{"formula": "BaS₅Th₂", "sg": "P2₁/c", "xc": "ML-r2SCAN+rVV10", "energy of formation [eV/atom]": -2.41}
{"formula": "Sc2Nb4Ni11Rh5", "sg": "P4/mmm", "xc": "ML-r2SCAN", "energy of formation [eV/atom]": -0.41}